Estimated by a model fitted to DFT

| formula | space group | system | functional | remark | result |
|---|---|---|---|---|---|
| alpha-quartz SiO₂ | - | S_O-As_O | estimated HSE06 | shallow levels aren't counted | transition level above valence band (+1/0) 3.4 eV |
| wurtzite AlN | P63mc | As on N's site next to Nb on Al's site | ML-HSE06 | shallow levels aren't counted | transition level above valence band (+1/0) 3.78 eV |
| GaN | - | Vac_Ga-Si_Ga | surrogate HSE06 | shallow levels aren't counted | transition level above valence band (-1/-2) 1.88 eV |
| β-SiC | - | Vac_C-Te_Si | surrogate HSE06 | shallow levels aren't counted | transition level above valence band (+4/+2) 0.32 eV |
| anatase (TiO₂) | - | Liᵢ-B_Ti | surrogate HSE06 | shallow levels aren't counted | transition level above valence band (+1/0) 0.84 eV |
| alpha-Al₂O₃ | - | P_O-Be_Al | estimated HSE06 | shallow levels aren't counted | transition level above valence band (+6/+4) 0.16 eV |
| beta-Ga2O3 | C2/m | C on Ga's site next to a vacancy of Ga | ML-estimated HSE06 | shallow levels aren't counted | transition level above valence band (-1/-2) 1.88 eV |
| ZnGaInO₄ | P2/m | Nb_Zn-Ge_In, an ordered alloy | surrogate HSE06 | shallow levels aren't counted | transition level above valence band (+3/+2) 2.36 eV |
| Si | - | As_Si-Ag_Si | surrogate HSE06 | shallow levels aren't counted | transition level above valence band (+1/0) 0.32 eV |
| molybdenite (MoS₂) | P6₃/mmc | Ca_Mo-As_S | ML-predicted HSE06 | shallow levels aren't counted | transition level above valence band (-1/-2) 0.99 eV |
| ZnO | - | Znᵢ-F_O | estimated HSE06 | shallow levels aren't counted | transition level above valence band (+3/+1) 2.13 eV |
| zinc-blende AlAs | F-43m | Sc on Al's site next to interstitial Cl | surrogate HSE06 | shallow levels aren't counted | transition level above valence band (+1/-1) 1.21 eV |
| fluorite CaF₂ | - | P_Ca-C_Ca | ML-predicted HSE06 | shallow levels aren't counted | transition level above valence band (+5/+3) 2.63 eV |
| zinc-blende ZnSe | F-43m | Sn on Zn's site next to interstitial H | ML-HSE06 | shallow levels aren't counted | transition level above valence band (+3/+1) 0.6 eV |
| diamond (C) | - | Te_C-As_C | ML-HSE06 | shallow levels aren't counted | transition level above valence band (0/-1) 4.6 eV |
| hexagonal La₂O₃ | - | Clᵢ-Hf_La | ML-estimated HSE06 | shallow levels aren't counted | transition level above valence band (+3/+2) 0.26 eV |
| monoclinic ZrO₂ | P2₁/c | pair made of vanadium at an interstitial site and Co at an interstitial site | estimated HSE06 | shallow levels aren't counted | transition level above valence band (+5/+4) 1.82 eV |
| cubic Sc2O3 | Ia-3 | Al on Sc's site next to a vacancy of O | ML-predicted HSE06 | shallow levels aren't counted | transition level above valence band (-1/-2) 5.53 eV |
| HfZrO4 | Pc | K on Zr's site next to Sc on Hf's site, an ordered alloy | surrogate HSE06 | shallow levels aren't counted | transition level above valence band (0/-1) 1.23 eV |
| 2H-WSe₂ | P6₃/mmc | Ta_W-Lu_W | estimated HSE06 | shallow levels aren't counted | transition level above valence band (-1/-2) 0.8 eV |
| HfO2 | Pca21 | vacancy of O next to interstitial Cu | ML-predicted HSE06 | shallow levels aren't counted | transition level above valence band (-4/-5) 6.07 eV |
| ZrSiO₄ | I4₁/amd | W_Zr-La_Zr | estimated HSE06 | shallow levels aren't counted | transition level above valence band (-2/-3) 6.42 eV |
| InP | - | C_In-As_In | ML-HSE06 | shallow levels aren't counted | transition level above valence band (+3/+2) 0.32 eV |
| β-Si₃N₄ | - | Sn_Si-Be_Si | surrogate HSE06 | shallow levels aren't counted | transition level above valence band (0/-1) 0.81 eV |